ML-r2SCAN+rVV10 predicts that FrRbZn5As4 in Cmcm has a hole mass of 0.5 mₑ. ML-r2SCAN+rVV10 gives K2PbSnCl6 in P2_1/c a hole mass of 0.4 mₑ. ML-r2SCAN+U gives KGe2Fe3O9 in P63/mmc a hole mass of 4 mₑ. ML-r2SCAN+rVV10 predicts that PrPoCl in P4/nmm has a hole mass of 0.4 mₑ. ML-r2SCAN gives NaK2VO4 in I-4 a hole mass of 10 mₑ. ML-r2SCAN+U predicts that V2Pd5O3F14 in Imm2 has a hole mass of 5 mₑ. ML-r2SCAN+U+rVV10 gives Mn2Al3Cd2I2Br9 in Pnna a hole mass of 4 mₑ. ML-r2SCAN+rVV10 predicts that Ba6Rh2PBr3 in C2/m has a hole mass of 4 mₑ. ML-r2SCAN gives BaCuMgF7 in P21/c a hole mass of 26 mₑ. ML-r2SCAN+rVV10 gives CsSbSeS2 in Immm a hole mass of 1.0 mₑ. ML-r2SCAN+rVV10 gives C2H12FN6O3P in Cm a hole mass of 8 mₑ. ML-r2SCAN+rVV10 predicts that ordered RbGa0.5Al0.5Te2 in Cmce has a hole mass of 0.9 mₑ. ML-r2SCAN+rVV10, averaged at 300 K gives cadmium chloride hydroxide in P-3m1 an avg. mh* of 2.2 mₑ. ML-r2SCAN predicts that Al3NbO6 in P6_3/mmc has a hole mass of 1.5 mₑ. ML-r2SCAN+rVV10 gives Ge2WO7 in Immm a hole mass of 2.2 mₑ. ML-r2SCAN, averaged at 300 K, over all directions predicts that CsAu(SeO4)2 in C2/m has an avg. mh* of 4 mₑ.